Estimates, from a fitted model

# ML-estimated melting temperature T_m [kelvin]; ML-estimated modulus of elasticity [gigapascals]; ML-estimated average volume per atom [Å³/atom]
Ru8 Si9 Tb26 is 1500 98 23.6
cerium phosphide (Ce3P) is 1400 69 27.2
scandium chromium manganese oxide (Sc2Cr2MnO7) is 2200 212 10.80
CaMg is 990 37.0 32.0
Hf0.97Ce0.03C0.94 is 4000 428 12.94
Ag1 In1 Sb2 Se6 is 840 36.8 26.0
Pr-Ru-Hg compound Pr26Ru8Hg9 is 1000 57 27.7
Rb1.68Cs0.32SeI6 is 670 14.4 41.9
In6Ag7S11 is 1200 45.0 22.9
Rb2TcBr6 is 900 18.8 32.3
Ru2As is 1600 203 14.13
Ag1 Si4 Yb1 is 1300 116 18.33
sodium cobalt telluride (Na2CoTe2) is 940 26.1 27.7
Ag1 In1 Se6 Sn2 is 940 39.6 26.2
Si2Ru is 1800 274 13.81
Lu2Se3 (R-3c) is 2000 76 26.8
H1 La4 O9 Sb1 is 2000 127 14.90
potassium dysprosium chloride (K3DyCl6) is 1000 21.5 31.0
SbPdF9 is 500 38.0 13.64
La4Te is 1600 60 34.0
neodymium thulium sulfide (NdTmS3) is 1900 93 22.7
Zr-Tl compound ZrTl2 is 1300 97 23.1
H5 Sb1 is 170 10.6 15.26
manganese aluminum telluride (Mn2Al2Te7) is 1000 38.3 29.0